compound; symmetry; functional; valence-band spin splitting [meV]
KP3S5; Pnma; ML-r²SCAN + spin-orbit coupling; 0.00
BiCsClBr3; P42/nnm; ML-r²SCAN + spin-orbit coupling; 0.00
ordered Ca4Si0.5Sn0.5Bi4; R3; ML-r²SCAN + spin-orbit coupling; 26.09
BeLuRbSe3; Cmcm; ML-r²SCAN + spin-orbit coupling; 0.00
Mo2MgO7; P21/c; ML-r²SCAN + spin-orbit coupling; 0.00
ZrK2Cl2F4; Amm2; ML-r²SCAN + spin-orbit coupling; 0.05
ScCsGeBr6; P312; ML-r²SCAN + spin-orbit coupling; 63.06
AcHCl2O; P21/m; ML-r²SCAN + spin-orbit coupling; 0.00
Mg9Re4H54W2; P-4; ML-r²SCAN + spin-orbit coupling; 5.23
Rb6OBr2Cl2; C2/m; ML-r²SCAN + spin-orbit coupling; 0.00
ScTeO3F; Pnna; ML-r²SCAN + spin-orbit coupling; 0.00
Sc2O6Se; Ccce; ML-r²SCAN + spin-orbit coupling; 0.00
MgWSe2S2; P-6m2; ML-r²SCAN + spin-orbit coupling; 27.29
EuYKCl6; P-4m2; ML-r²SCAN + spin-orbit coupling; 0.31
Ag9V2PO12; P21212; ML-r²SCAN + spin-orbit coupling; 0.28
MoCaP2O7; Imma; ML-r²SCAN + spin-orbit coupling; 0.00
Gd3InO6; C2; ML-r²SCAN + spin-orbit coupling; 6.85
CuNbO4; P2/c; ML-r²SCAN + spin-orbit coupling; 0.00
HfMnCu2S4; Pm; ML-r²SCAN + spin-orbit coupling; 0.11
ZrSr2Te4; P21/m; ML-r²SCAN + spin-orbit coupling; 0.00
Ta4Ca5O15; P-3c1; ML-r²SCAN + spin-orbit coupling; 0.00
Ti2SeO5; Cccm; ML-r²SCAN + spin-orbit coupling; 0.00
RbK4At5; Immm; ML-r²SCAN + spin-orbit coupling; 0.00
Ca5Na5Ge2P5; P21/c; ML-r²SCAN + spin-orbit coupling; 0.00
Cd3AsIBr2; Pm; ML-r²SCAN + spin-orbit coupling; 0.05
Hf2GdF11; P422; ML-r²SCAN + spin-orbit coupling; 0.50
Bi3GaTe6; Cmc21; ML-r²SCAN + spin-orbit coupling; 64.69
(C8H14N2)Cl2; P-1; ML-r²SCAN + spin-orbit coupling; 0.00
Pa2Tl2I3Cl9; P1; ML-r²SCAN + spin-orbit coupling; 7.06
ThHI3; Ima2; ML-r²SCAN + spin-orbit coupling; 29.25
InYBa2S5; Cmc21; ML-r²SCAN + spin-orbit coupling; 0.06
LaAgCs2Cl6; Fm-3m; ML-r²SCAN + spin-orbit coupling; 0.00